Approximate values: calculated results with some random noise added.

System: Ca on Al's site next to a vacancy of N in wurtzite AlN (P63mc); functional: approximate HSE06; binding energy Eb for neutral pair from neutral constituents (energy cost of separating the pair): about 4.75 eV.
With approximate HSE06, the (2+/0) transition level above the valence band for the N_O-Sr_Hf complex in monoclinic HfO2 (P21/c, monoclinic) (remark: N_O–Sr_Hf(0) has rearranged away from the named sites; the host may rearrange around N_O–Sr_Hf(0)) is 1.63 eV.
Question: For the 2D heterostructure MoSSe/ZrSe2, what is the Ec(MoSSe) - Ec(ZrSe2) in approximate r²SCAN+rVV10 with HSE06 band edges? Answer: about 1.30 eV.
For S for Ge in plane 2 (site 5, with 4 Si as neighbours) at a contact of amorphous Ti0.50(Si,Ge)0.50 on Si0.5Ge0.5, wide sample 1, the energy change on segregation from the bulk expected from approximate r²SCAN (VASP, relaxed) is -1.67 eV.
With exchange and correlation described by approximate HSE06, the energy at the Ga site in the second atomic layer of In0.5Ga0.5As relative to the main interface site for an interfacial Sn impurity occupying the Al, Ga or In site in the In0.5Al0.5As-on-In0.5Ga0.5As(001) heterostructure (1.44×10¹⁴/cm²) is about 0.01 eV.
Question: For As substituting for Si in plane 2 (site 3, 4 Si neighbors) at the a-Ti0.33Si0.67/Si interface, sample 4, what is the change in electron barrier height (ΔΦB,n) in approximate r²SCAN (VASP, relaxed)? Answer: about -0.4 eV.
Here the work of separation W_sep for I-42d CuInSe2(101) on I4/mmm Ba2ZrO4(110) is given by approximate r²SCAN+rVV10 as 1.3 J/m2.
If approximate r2SCAN is used for amorphous Al2O3 covered by Zr3Ir (remark: a learned potential made the glass), the resulting unrelaxed work of separation is 3.6 J/m2.
The approximate HSE06 prediction for the binding energy Eb for neutral pair from neutral constituents (energy cost of separating the pair) of the O_N-S_N complex in wurtzite AlN (P63mc, hexagonal) is 1.86 eV.
The value we adopt for the approximate r2SCAN (+/0) donor level above the valence band of the Mg_Zn-V_Zn complex in zincite (ZnO) is 0.11 eV.
